Estimates from a network trained on simulations for possibly hypothetical materials:

We ran ML-DFT-r2SCAN on the (100) surface plane of Ag2Ti3O7 (No. 11) and found that its ionisation energy is 5.80 eV.
We ran ML-DFT-r2SCAN on the (130) surface of Ca2LaVO6 (Cmc21) and found that its ionisation energy is 5.16 eV.